cubic zirconium gallium antimonide (Zr6GaSb) (Pm-3), (211) face | ML-DFT (PBEsol) | surface energy: 1.67 J/m2
tetragonal potassium scandium cadmium nitride (K2Sc15Cd3N5) (P4/nmm), (203) face | ML-r2SCAN+rVV10 | surface energy: 0.91 J/m2
hexagonal Mg-Pt compound MgPt2 (10-10) (P6_3/mmc) | ML-DFT (r2SCAN) | surface energy: 1.45 J/m2
rhombohedral Sn2Ti9Si2C6 (11-23) (R-3m) | ML-DFT (r2SCAN) | surface energy: 1.84 J/m2
tetragonal calcium lutetium oxide (CaLu2O4) (P4_122), (110) face | ML-r2SCAN+U+rVV10 | surface energy: 1.42 J/m2
orthorhombic La3IO8 (112) (Cmcm) | ML-r2SCAN+rVV10 | surface energy: 0.97 J/m2
cubic cerium thorium oxide (Ce3ThO8) (Pm-3m), (221) face | ML-DFT (r2SCAN) | surface energy: 0.99 J/m2
TaMgCo (Imma), (010) surface | ML-DFT (r2SCAN) | surface energy: 1.78 J/m2